## C42H22N8O2 (C2), (201) surface
ML-r2SCAN results
ionization potential (IP): 5.3 eV

## (110)-oriented Ca7 Ni1 O17 Ta6 surface (Ama2, No. 40)
ML-r2SCAN results
ionization potential (IP): 3.1 eV

## (110)-oriented scheelite-type lithium ytterbium fluoride surface
ML-r2SCAN results
ionization potential (IP): 7.7 eV

## (101)-oriented B1 Be2 Cu1 S4 surface (Pnma, No. 62)
ML-r²SCAN+rVV10 results
ionization potential (IP): 5.4 eV

## (10-1)-oriented Cu9 O5 Sn3 Sr2 surface (P2_1/c, No. 14)
ML-r2SCAN results
ionization potential (IP): 4.0 eV

## Ag4ThO4 (C2/m), (401) surface
ML-r2SCAN results
ionization potential (IP): 5.4 eV

## KGdScTaO6 (C2/m), (100) surface
ML-r2SCAN results
ionization potential (IP): 4.1 eV

## (0001)-oriented Ge8 Mg1 N16 Zn7 surface (P6_3/mcm, No. 193)
ML-r2SCAN results
ionization potential (IP): 4.9 eV

## (001)-oriented Cu1 Mg2 O6 W1 surface (P1, No. 1)
ML-r2SCAN results
ionization potential (IP): 6.1 eV

## AcOsO4 (I41/amd), (114) surface
ML-r2SCAN results
ionization potential (IP): 4.6 eV

## (010)-oriented As2 Mn1 O5 surface (Cmcm, No. 63)
ML-r²SCAN+U results
ionization potential (IP): 5.8 eV

## Sc3Ge6BiTe12 (P-1), (101) surface
ML-r²SCAN+rVV10 results
ionization potential (IP): 4.9 eV